Compound  Method  Remark  Formation energy E_f [eV/atom]
non-crystalline Si0.94Al0.06O0.36N1.07  ML-r2SCAN+rVV10  a learned potential made the glass  -1.48
non-crystalline Al2O3-Bi2O3-HfO2 (molar ratio 64.9:15.3:19.8)  ML-r2SCAN+rVV10  a learned potential made the glass  -2.98